A (010) slab of Mn9As2Se6 (#31) was studied in ML-DFT (r2SCAN), where its specific surface energy equals 0.4 J/m².

amorphous hafnium titanium oxide (Ti/(Hf+Ti) = 0.34) was studied in ML-r²SCAN+rVV10 (remark: a learned potential made the glass), where its volumetric mass density equals 7.7 g cm⁻³.